| crystal | symmetry | case | theory | remark | result |
|---|---|---|---|---|---|
| amorphous Ge35Te32Nb19Ti14 oxide | - | - | ML-r2SCAN+rVV10 | a learned potential made the glass | formation energy -1.96 eV/atom |
| orthorhombic BaB$_{2}$Se$_{6}$ (001) on a cubic La (110) substrate | - | - | ML-r2SCAN+rVV10 | this method failed a lab check | work of separation 2.70 J/m² |
| amorphous La47Ti34W19 oxide | - | - | ML-r2SCAN+rVV10 | a learned potential made the glass | density 5.79 g/cm³ |
| Bi$_{6}$In$_{5}$Y | P-4m2 | - | ML-r2SCAN+rVV10 | - | predicted band gap 0.00 eV |
| β-Al$_{0.25}$In$_{0.25}$Ga$_{1.5}$O$_{3}$/β-Ga$_{1.25}$Al$_{0.75}$O$_{3}$ heterojunction (substrate: β-Al$_{0.75}$Ga$_{1.25}$O$_{3}$(001)) | - | - | an ML model of a dielectric-dependent hybrid with spin–orbit coupling | this method failed a lab check | electron barrier from the first layer into the second 0.71 eV |
| Ta2Co2GaAs | I-42d | (100) surface, from the bulk band edges | ML-r2SCAN | - | ionization potential 4.73 eV |
| TbAl | Fm-3m | - | ML-HSE06 | 4f levels left out | predicted band gap 0.00 eV |
| MoScO3 | Pnma | - | ML-r2SCAN+U | - | energy of formation -2.88 eV per atom |
| Ti3SnGe4O16 | Cmce | at 300 K | ML-r2SCAN | - | isotopically pure lattice thermal conductivity 14.7 W/(m K) |
| GeMgTe$_{4}$Zn$_{2}$ | Pm | - | ML-DD-r2SCANH with spin-orbit coupling | - | predicted band gap 1.55 eV |
| fcc Al (100)/cubic CsPbF$_{3}$ (110) interface | - | - | ML-r2SCAN+rVV10 with HSE06 band edges | this method failed a lab check | electron barrier 1.12 eV |
| Pmmn RuB2(001) on P63/mmc Na3Sb(0001) | - | - | ML-r2SCAN+rVV10 with HSE06 band edges | this method failed a lab check | electron barrier -0.30 eV |